# ML estimates for known or invented materials (not first-principles results)

| Formula | Space group | Case | Functional | Remark | Result |
|---|---|---|---|---|---|
| P21/c Ca3WO6(010) on R-3 Y6WO12(01-12) | - | - | ML-r2SCAN+rVV10 | this method failed a lab check | work of separation 1.83 J/m^2 |
| Ta2B on AlN(10-10) | - | - | ML-r2SCAN with HSE06 band edges | this method failed a lab check | n-type barrier height 2.47 eV |
| tetragonal Pb2Pu | I41/amd | (103) face | ML-RPBE | - | *CO adsorption energy ΔE from RPBE -0.71 eV |
| triclinic ScAuTe3 | P-1 | (001) face | ML-r2SCAN+rVV10 | - | electron work function 5.34 eV |
| Si0.5625Ge0.3125Sn0.125/Si0.5625Ge0.34375Sn0.09375, (001) orientation, at the in-plane lattice constant of Si0.25Ge0.75 | - | - | ML-HSE06 with spin–orbit coupling | this method failed a lab check | E_v(Si0.5625Ge0.3125Sn0.125) - E_v(Si0.5625Ge0.34375Sn0.09375) 0.07 eV |
| ZnO/Ga0.125Al0.875N, (10−10) orientation, at the in-plane lattice constant of ZnO | - | - | ML-HSE06 with spin–orbit coupling | this method failed a lab check | E_v(ZnO) - E_v(Al0.875Ga0.125N) 0.47 eV |
| Rh(110)/1L SnS2 contact | - | - | ML-r2SCAN+rVV10 | - | rigid work of separation 5.01 J/m^2 |
| Y3Ni4Zn7 | C2/m | - | ML-r²SCAN | - | predicted energy band gap 0.00 eV |
| rhombohedral Cr3ScMg2Se8 | R-3m | - | ML-r2SCAN and PBEsol+U | - | ε(0) 13.3 |
| gold | - | Rh in dilute solid solution | ML-r²SCAN | - | solution energy relative to the elemental solute 0.53 eV |
| monoclinic ScAl3B4O12 | C2 | - | ML-r²SCAN | - | electron effective mass 11.5 m0 |
| Mo(110)/SrO(001) | - | - | ML-r2SCAN+rVV10 | this method failed a lab check | work of separation 1.10 J/m^2 |
| SrSb2Te4 | P3121 | - | ML-r2SCAN+rVV10 | - | predicted energy band gap 0.68 eV |
| KTi6Si3Bi3Sb3 | Cm | - | ML-r²SCAN | - | ΔH_f -0.50 eV per atom |
| amorphous Si44Ag36Mg20 oxide | - | - | ML-r2SCAN+rVV10 | a learned potential made the glass | mass density ρ_m 4.15 g/cm³ |
| Sr4PdO6 | R-3c | - | ML-r²SCAN | - | average lattice thermal conductivity κ_L at 300 K without isotope scattering (Boltzmann transport equation, r2SCAN) 4.0 W/m·K |
| triclinic PbCs2O2 | P-1 | (100) face | ML-r²SCAN | - | specific surface energy 0.15 J/m^2 |
| orthorhombic Pb2Sr3O7 | Cmc21 | - | ML-r2SCANh | - | ΔH_f -2.10 eV per atom |
| hexagonal PdNiTb | P-62m | - | ML-r²SCAN | - | room-temperature resistivity 28.0 μΩ-cm |
| VRh3/4H-SiC(000-1) | - | - | ML-r²SCAN | - | interfacial energy γ 0.56 J/m^2 |
| Na3Ta3O6(BO3)2 | P-421m | - | ML-HSE | - | high-frequency dielectric constant 3.62 |
| I-43m Li3NbO4(100)/Pm-3m VIr3(111) stack | - | - | ML-r2SCAN+rVV10 | this method failed a lab check | work of separation 1.56 J/m^2 |
| Sr2NF | Fd-3m | (310) surface, from the bulk band edges | ML-r²SCAN | - | ionisation energy 2.41 eV |
| BaSrMn2Sb8Ir8 | C2 | - | ML-r²SCAN | - | predicted energy band gap 0.00 eV |